iron-cobalt-aluminum-boron amorphous alloy (43 at.% Fe, 34 at.% Co, 10 at.% Al and 13 at.% B) was studied in ML-r²SCAN (remark: a learned potential made the glass), where its mass density (ρ) equals 7.31 g cm⁻³. amorphous P32W26S22Bi20 was studied in ML-r2SCAN+rVV10 (remark: a learned potential made the glass), where its mass density (ρ) equals 7.78 g cm⁻³. Within ML-r2SCAN+rVV10, a-Nb-Ge-Mg-Ga-O (cation ratio Nb:Ge:Mg:Ga = 63:26:6:5) (remark: a learned potential made the glass) is found to have a mass density (ρ) of 4.14 g cm⁻³. a-W-Zn-La-O (cation ratio W:Zn:La = 39:39:22) was studied in ML-r2SCAN+rVV10 (remark: a learned potential made the glass), where its mass density (ρ) equals 6.29 g cm⁻³. Within ML-r2SCAN+rVV10, a-La-Hf-Sr-O (cation ratio La:Hf:Sr = 39:33:28) (remark: a learned potential made the glass) is found to have a mass density (ρ) of 6.66 g cm⁻³. a-Al26.5La10.6Si7.1O27.9N27.9 was studied in ML-r2SCAN+rVV10 (remark: a learned potential made the glass), where its mass density (ρ) equals 4.15 g cm⁻³. amorphous Ta42Lu34Hf24 oxide was studied in ML-r2SCAN+rVV10 (remark: a learned potential made the glass), where its mass density (ρ) equals 8.78 g cm⁻³. a-Ti-Zn-La-O (cation ratio Ti:Zn:La = 52:28:20) was studied in ML-r2SCAN+rVV10 (remark: a learned potential made the glass), where its mass density (ρ) equals 4.98 g cm⁻³. a-Si30.8Zr7.7O30.8N30.8 was studied in ML-r2SCAN+rVV10 (remark: a learned potential made the glass), where its mass density (ρ) equals 3.33 g cm⁻³. amorphous Mo67Ti23Nb10 was studied in ML-r²SCAN (remark: a learned potential made the glass), where its mass density (ρ) equals 8.55 g cm⁻³. Within ML-r²SCAN, nickel-cobalt-tantalum amorphous alloy (57 at.% Ni, 30 at.% Co and 13 at.% Ta) (remark: a learned potential made the glass) is found to have a mass density (ρ) of 10.71 g cm⁻³. a-La-Zr-Al-O (cation ratio La:Zr:Al = 47:36:17) was studied in ML-r2SCAN+rVV10 (remark: a learned potential made the glass), where its mass density (ρ) equals 5.57 g cm⁻³.